Bi2MgThO6 (space group R3); ML-r²SCAN; Poisson ratio (ν): 0.311
Y2H3 (space group #71); ML-r²SCAN; Poisson ratio (ν): 0.229
Sr3Sc2B2As3Pd12 (space group #164); ML-r²SCAN; Poisson ratio (ν): 0.348
GaNi2Rh (space group P4/mmm); ML-r²SCAN; Poisson ratio (ν): 0.320
La2ScSr (space group #123); ML-r²SCAN; Poisson ratio (ν): 0.242
ZrSc7As8 (space group #225); ML-r²SCAN; Poisson ratio (ν): 0.225
NiRa2TeO6 (space group #14); ML-r2SCAN+U; Poisson ratio (ν): 0.300
BaGeB2Se6 (space group #1); ML-r²SCAN; Poisson ratio (ν): 0.261
Bi6La4Li7 (space group #53); ML-r2SCAN+rVV10; Poisson ratio (ν): 0.212
AlNiCuF6 (space group #163); ML-r2SCAN+U; Poisson ratio (ν): 0.381
YSi3BW (space group #14); ML-r²SCAN; Poisson ratio (ν): 0.220
Mg12CuSi3Ir2Rh4 (space group R3m); ML-r²SCAN; Poisson ratio (ν): 0.273